Surrogate-model predictions

At the ML-predicted HSE06 level, N on O's site next to a vacancy of Hf in monoclinic HfO2 (space group P21/c) shows a complex binding energy (neutral pair from neutral constituents, > 0 is attractive) of 4.17 eV. At the surrogate HSE06 level, the Cl–S complex (Cl$_{\mathrm{C}}$–S$_{\mathrm{C}}$) in 4H-silicon carbide (remark: shallow levels aren't counted) shows a (0/-) charge transition level above the VBM of 3.02 eV. At the estimated r²SCAN level, F$_{\mathrm{i}}$ diffusion in zincblende zinc sulphide (space group F-43m, No. 216) (charge state +1) shows a migration barrier of 1.26 eV. At the estimated HSE06 level, the La–P complex (La$_{\mathrm{Zr}}$–P$_{\mathrm{O}}$) in monoclinic ordered Hf$_{0.5}$Zr$_{0.5}$O$_{2}$ (space group Pc, No. 7) (an ordered alloy) (remark: shallow levels aren't counted) shows a (0/2-) charge transition level above the VBM of 2.97 eV. According to surrogate HSE06, the O–vacancy complex (O$_{\mathrm{Ge}}$–V$_{\mathrm{O}}$) in tetragonal germania has a complex binding energy ((O$_{\mathrm{Ge}}$-V$_{\mathrm{O}}$) (q = +3) from O$_{\mathrm{Ge}}$ (q = +1) + V$_{\mathrm{O}}$ (q = +2), > 0 is attractive) of 0.9 eV. At the ML-HSE06 level, As on Si's site next to interstitial Ni in zinc-blende SiGe (space group F-43m) (an ordered alloy) shows a complex binding energy (E$_{F}$ at the CBM, > 0 is attractive) of 0.08 eV. According to estimated HSE06, the Al–Sb complex (Al$_{\mathrm{Zr}}$–Sb$_{\mathrm{Zr}}$) in baddeleyite (zirconium dioxide) (remark: shallow levels aren't counted) has a (+/0) charge transition level below the CBM of 4.47 eV. According to ML-estimated HSE06, Se on O's site next to Zn on Sn's site in rutile SnO2 (space group P42/mnm) (remark: shallow levels aren't counted) has a (5+/4+) charge transition level above the VBM of 0.04 eV. At the ML-estimated r²SCAN level, the Sb–vacancy pair moving on the Ga sublattice in β-gallium(III) oxide (space group C2/m, No. 12) (charge state -1) shows a migration barrier of 3 eV. At the ML-estimated HSE06 level, the Ga–C complex (Ga$_{\mathrm{Al}}$–C$_{\mathrm{i}}$) in 2H-aluminum nitride shows a complex binding energy (neutral pair from neutral constituents, > 0 is attractive) of 0.1 eV. At the ML-estimated HSE06 level, the Ga–Zr complex (Ga$_{\mathrm{Ce}}$–Zr$_{\mathrm{Ce}}$) in ceria (cerium dioxide) (remark: shallow levels aren't counted) shows a (0/-) charge transition level above the VBM of 0.9 eV. According to surrogate HSE06, a vacancy of Zn next to interstitial K in wurtzite ZnO (space group P63mc) (remark: shallow levels aren't counted) has a (0/-) charge transition level above the VBM of 0.54 eV.